These calculated values have been blurred a little, so none is exact

Compound, Case, Theory, Remark, Binding energy of the pair in charge state +2 [eV]
monoclinic HfO2, Sr replacing a Hf atom beside substitutional F on the O sublattice, approximate HSE06, the host may rearrange around F_O–Sr_Hf(+2); a lower state of F_O–Sr_Hf(+2) may be missing; the host may rearrange around Sr_Hf(+1), 0.29